Machine-learning estimates, not calculations

| compound | theory | remark | work of separation W_sep [J/m2] |
|---|---|---|---|
| Pm-3m NiAl(111) on P-3m1 CaZn2As2(0001) | ML-predicted r²SCAN+rVV10 | this method failed a lab check: work of separation | 2.6 |
| monoclinic niobium diantimonide (001)/cubic cobalt monosilicide (110) stack | ML-predicted r²SCAN+rVV10 | - | 2.8 |
| cubic copper(I) iodide (110)/cubic rubidium telluride (110) stack | ML-predicted r²SCAN+rVV10 | - | 0.5 |
| orthorhombic SrSn (001)/hexagonal Nb2AlC (0001) stack | ML-predicted r²SCAN+rVV10 | - | 2.2 |
| tetragonal tin (101)/trigonal silver subfluoride (10-10) stack | ML-predicted r²SCAN+rVV10 | - | 1.5 |
| hexagonal cobalt (10-10)/cubic Co2FeAl (110) stack | ML-predicted r²SCAN+rVV10 | - | 4.5 |
| Immm RbO(011) on R-3c InF3(01-12) | ML-predicted r²SCAN+rVV10 | - | 0.6 |
| Fm-3m HfO2(110) on Fm-3m BaF2(110) | ML-predicted r²SCAN+rVV10 | - | 1.1 |
| tetragonal bismuth oxyselenide (103)/cubic barium zirconate (110) stack | ML-predicted r²SCAN+rVV10 | - | 1.3 |
| orthorhombic Ru4Si3 (001)/orthorhombic NdRhO3 (100) stack | ML-predicted r²SCAN+rVV10 | this method failed a lab check: work of separation | 3.2 |
| Re(0001) on TiAl-ended Ti3AlC(111) (antiperovskite structure) | ML-predicted r²SCAN+rVV10 | this method has passed no lab check, and failed one on pairs that react | 5.2 |
| Na(110) on MgB-ended MgB2(10−14) (aluminium diboride structure) | ML-predicted r²SCAN+rVV10 | this method has passed no lab check, and failed one on pairs that react | 1.1 |
| cubic NbIr3 (100)/monoclinic zirconium triselenide (001) stack | ML-predicted r²SCAN+rVV10 | this method failed a lab check: work of separation | 2.3 |
| cubic lanthanum dihydride (111)/hexagonal gallium(II) sulfide (0001) stack | ML-predicted r²SCAN+rVV10 | this method failed a lab check: work of separation | 0.7 |
| hexagonal vanadium phosphide (10-10)/cubic TiRu (110) stack | ML-predicted r²SCAN+rVV10 | - | 3.8 |
| thallium (0001)–Ta-terminated tantalum nitride (10−11) (tungsten carbide type) interface | ML-predicted r²SCAN+rVV10 | this method has passed no lab check, and failed one on pairs that react | 2.1 |